Source of all values: a machine-learned model estimating the named method's output, not calculations or measurements. Some random noise has been added.

This section concerns F at the O position complexed with C at the O position in A-La2O3, whose binding energy (positive if they attract) (between neutral defects) in ML-predicted hybrid DFT (HSE06) is 3.1 eV.
Here the binding energy (positive if they attract) (between neutral defects) for Mo on Ti's site next to Pt on Sr's site in tetragonal SrTiO3 (I4/mcm) is given by ML-predicted hybrid DFT (HSE06) as 2.08 eV.
The table lists the ML-predicted hybrid DFT (HSE06) association energy (isolated defects minus complex) for neutral defects for a defect pair of an As-on-N substitution and the Cr interstitial (As_{N}–Crᵢ) in β-silicon nitride (P6₃/m) as 0.20 eV.
The ML-predicted hybrid DFT (HSE06) value of the defect-pair binding energy for a pair of adjacent defects in ML MoTe2 comprising an adsorbed Cu atom and N substituting for Mo (remark: all defects neutral) is 2.9 eV.
When the Ruᵢ–Coᵢ complex in zincblende GaSb is treated with ML-predicted hybrid DFT (HSE06), the association energy (energy cost of separating the pair) for neutral pair from neutral constituents is 1.36 eV.
Going by ML-predicted hybrid DFT (HSE06), the binding energy of the complex (> 0 is attractive) for neutral pair from neutral constituents for Ag_Ti-Sc_i in rutile (titanium dioxide) should be 5.3 eV.
The value we adopt for the ML-predicted hybrid DFT (HSE06) binding energy (positive if they attract) (between neutral defects) of interstitial Nb next to interstitial vanadium in zinc-blende ZnS (F-43m) is about 2.9 eV.
The binding energy for neutral defects (positive = bound) for the B-Bi pair (B_i–Bi_Ga) in gallium phosphide (GaP), according to ML-predicted hybrid DFT (HSE06), is about 1.4 eV.
In the case of Mn on In's site next to interstitial Sc in zinc-blende InP (F-43m), the E_bind for neutral defects (energy cost of separating the pair) from ML-predicted hybrid DFT (HSE06) is 1.2 eV.
With the ML-predicted hybrid DFT (HSE06) functional, the binding energy (positive if they attract) (between neutral defects) for interstitial C next to interstitial Pt in C (Fd-3m) works out to 6.0 eV.
Within the ML-predicted hybrid DFT (HSE06) approximation, the E_bind for neutral pair from neutral constituents (energy released on pairing) for the complex formed by the nitrogen vacancy and the aluminum interstitial in h-boron nitride takes the value 4.32 eV.
For reference, the ML-predicted hybrid DFT (HSE06) binding energy E<sub>b</sub> (> 0 is attractive) for neutral pair from neutral constituents for a pair made of the Fe interstitial and substitutional C on the Al site in corundum (Al<sub>2</sub>O<sub>3</sub>) is about 3.2 eV.
Checked the ML-predicted hybrid DFT (HSE06) pair binding energy (neutral defects, positive = bound) for a substitutional antimony impurity at the zinc site next to a substitutional titanium impurity at the zinc site in cubic zinc telluride and got 1.3 eV.
